formula	symmetry	theory	predicted E_gap [eV]
thallium(III) phosphate	I41/amd, no. 141	ML-GW (G₀W₀@r2SCAN)	3.36